Surrogate-model predictions for materials that may not exist (not simulated directly).

Q: What does ML-r²SCAN shifted to the HSE06 gap give for Ga₃KNa [I4/mmm]?
A: The birefringence (λ = 589 nm) is 0.96.

Task: estimate the ML-r²SCAN+rVV10 with HSE06 band edges result for the cubic TiCoSb (110)/orthorhombic Bi₂SiO₅ (100) heterojunction.
Answer: E_c(TiCoSb) - E_c(Bi₂SiO₅) -0.29 eV